Estimates for ideal, clean interfaces

We ran surrogate r2SCAN+rVV10 on As (0001) on top of ScSe (100) and found that its interface separation energy is 0.61 J m⁻². We ran surrogate r2SCAN+rVV10 on the TiN (001)/rutile-structured RuO2 (101) interface (remark: this method has passed no lab check, and failed one on pairs that react) and found that its work of interfacial separation per unit area is 2.51 J m⁻². We ran surrogate r2SCAN+rVV10 on AuSn (10-11) on top of BaSnF6 (11-20) (remark: this method failed a lab check: work of separation) and found that its interface separation energy is 0.37 J m⁻². When trigonal La2O3 (01-11) on top of TbPO4 (100) is calculated with surrogate r2SCAN+rVV10, the interface separation energy is 1.14 J m⁻². When Pm-3m Ba3SnO(110) on R-3c Ga2O3(01-12) is calculated with surrogate r2SCAN+rVV10 (remark: this method failed a lab check: work of separation), the interface separation energy is 1.33 J m⁻². When the Sb (0001)/FeSi-structured RhSi (110) interface is calculated with surrogate r2SCAN+rVV10 (remark: this method has passed no lab check, and failed one on pairs that react), the work of interfacial separation per unit area is 0.93 J m⁻². When SrNiF6 (10-10) on top of CaO (100) is calculated with surrogate r2SCAN+rVV10, the interface separation energy is 0.85 J m⁻². We ran surrogate r2SCAN+rVV10 on Pm-3m SrMg(110) on P6/mmm TaB2(10-11) and found that its interface separation energy is 1.9 J m⁻².